Cr2Ga3 in P-3m1 was studied in ML-DFT-r2SCAN, where its magnetisation equals 0.004 T.
Sr$_2$Mg$_2$Al$_{15}$ in #63 was studied in ML-DFT-r2SCAN, where its states at Fermi level equals 0.395 per eV per atom.
Within ML-DFT-r2SCAN, chromium trioxide in #14 is found to have a total infrared intensity of 2730 km/mol.
Y$_3$Zn$_4$Al$_2$ in #12 was studied in ML-DFT-r2SCAN, where its lowest plasma frequency equals 3.55 eV.